Q: What does ML-DFT-r2SCAN give for the (100) surface of Mg8In7PbSn16P32 (space group P-4)?
A: The surface energy γ is 0.7 J m-2.